Predictions of a model fitted to DFT for materials that may not exist:

We ran ML-r2SCAN+U on Ra2ZrWO6 (P-1) and found that its hole eff. mass is 4 m_0.
We ran ML-r2SCAN+rVV10 on RbLi2As (Pmmn, No. 59) and found that its hole eff. mass is 0.6 m_0.
When Zr3Pd3As4 (I-43d) is calculated with ML-r2SCAN, the hole eff. mass is 1.7 m_0.
We ran ML-r2SCAN on Cs3In2H9 (P6_3/mmc, No. 194) and found that its hole eff. mass is 1.9 m_0.
We ran ML-r2SCAN+rVV10 on RbAsS6 (Pmn2_1, No. 31) and found that its hole eff. mass is 4 m_0.
We ran ML-r2SCAN+rVV10 on AgGa5S8 (P-42m) and found that its hole eff. mass is 1.5 m_0.
When C5H12ClFeS (P-1, No. 2) is calculated with ML-r2SCAN+rVV10, the hole eff. mass is 28 m_0.
When BiSnF5 (Cm, No. 8) is calculated with ML-r2SCAN, the hole eff. mass is 2.8 m_0.
We ran ML-r2SCAN+U, without spin-orbit coupling, averaged at 300 K, over all directions on Mn5Zn6Co9F60 (C2/c, No. 15) and found that its avg. mh* is 23 m_0.
We ran ML-r2SCAN+rVV10 on Mg(H2PO4)2·2H2O (P2_1/c, No. 14) and found that its hole eff. mass is 13 m_0.
We ran ML-HSE06 with spin-orbit coupling where it matters, averaged at 300 K, over all directions on La2ThS5 (Pnma) and found that its average hole effective mass (HSE06) is 0.9 m_0.
When C15H14O6 (P2_1, No. 4) is calculated with ML-r2SCAN+rVV10, the hole eff. mass is 11 m_0.
When Cu2Al2C3S (C2, No. 5) is calculated with ML-r2SCAN, the hole eff. mass is 0.8 m_0.
We ran ML-r2SCAN on Bi2O(SO4)2 (P-1, No. 2) and found that its hole eff. mass is 4 m_0.
We ran ML-r2SCAN+rVV10 on DyAl2PBr6 (Cmcm) and found that its hole eff. mass is 2.1 m_0.
We ran ML-r2SCAN+rVV10 on AgS2O3·6H2O (P-1) and found that its hole eff. mass is 12 m_0.